Compound	Space group	Functional	Remark	Estimated band gap Eg [eV]
Ce3Th18SiSn3O50	Amm2	ML-DD-r²SCANH with spin-orbit coupling	-	4.07
AgBiOSe	P4/nmm	ML-HSE06	-	1.17
Nb2SrO4	P21	ML-HSE06	-	1.78
GdFeAl2O6	Pmn21	ML-HSE06	-	3.81
chromium tantalate	Cc	ML-DD-RSH-CAM with spin-orbit coupling	-	4.47
K24Er7GaBr48	P-1	ML-DD-RSH-CAM	4f levels left out	6.19
LaY2ScSe6	R3	ML-HSE06	-	2.79
Rb3TcN3	P21/c	ML-HSE06	-	2.29